{"formula": "AuCsO12Pa2V2", "sg": "Pc, no. 7", "xc": "ML-r²SCAN", "net magnetic moment μ [μ_B/atom]": 0.000}
{"formula": "MnSb2Se4", "sg": "C2/m, no. 12", "xc": "ML-r2SCAN+rVV10", "vibrational contribution to the free energy at 1000 K [meV atom⁻¹]": -486}
{"formula": "Sn2SeS", "sg": "P21/m", "case": "Se on S's site, in the growth that favours it most", "xc": "ML-r2SCAN+rVV10 with HSE06 band edges", "remark": "further charges may be stable", "defect formation energy ΔHD,q (q = 0, EF = EV) [eV]": 0.01}
{"formula": "TeCl", "sg": "C2/m", "xc": "ML-r2SCAN+rVV10", "E_CB2 − E_CB1 [eV]": 0.55}
{"formula": "B2H4O4", "sg": "P2_1/c, no. 14", "xc": "ML-r2SCAN+rVV10", "volume [Å^3/atom]": 8.22}
{"formula": "FeIrLa2", "sg": "P2_1/m, no. 11", "xc": "ML-r²SCAN", "intensity reflection coefficient at 550 nm [%]": 52.8}
{"formula": "BeIrLa", "sg": "P4/nmm, no. 129", "xc": "ML-r2SCAN+rVV10", "D_calc [g cm⁻³]": 10.0}
{"formula": "ordered SnS0.2Se0.8", "sg": "I4, no. 79", "case": "(130) slab, from the bulk band edges", "xc": "ML-r2SCAN+rVV10", "conduction band minimum below the vacuum level [eV]": 3.79}
{"formula": "LiScF4", "sg": "I41/a", "case": "(101) surface, from the bulk band edges", "xc": "ML-HSE", "conduction band minimum below the vacuum level [eV]": 1.76}
{"formula": "BaHgSiSe4", "sg": "Ama2", "xc": "ML-HSE", "birefringence": 0.299}
{"formula": "cotunnite-type barium hydride (100) deposited on cubic cesium hydride (100)", "xc": "ML-r2SCAN+rVV10", "shortest nearest-neighbour distance across the interface [Å]": 2.67}
{"formula": "Ti4MoIr", "sg": "Cmmm", "xc": "ML-r²SCAN", "E_coh [eV atom⁻¹]": 5.71}
{"formula": "Ag2Mn12Pd", "sg": "C2/m, no. 12", "xc": "ML-r²SCAN", "spin polarization ratio at the Fermi energy (absolute value) [%]": 1.2}
{"formula": "melt-quenched amorphous GeO2-La2O3-HfO2 (35.9 mol% HfO2 and 19.8 mol% La2O3, balance GeO2)", "xc": "ML-r2SCAN+rVV10", "remark": "a learned potential made the glass", "average cation CN": 5.87}
{"formula": "Ag4UO5", "sg": "I422", "xc": "ML-r2SCAN shifted to the HSE06 gap with spin–orbit coupling", "refractive index at 589 nm": 2.64}
{"formula": "Cl2Mg5O8Si2", "sg": "P2_1/c, no. 14", "case": "at 300 kelvin", "xc": "ML-r²SCAN", "constant-volume volumetric heat capacity ρc_v [MJ/(m³ K)]": 2.39}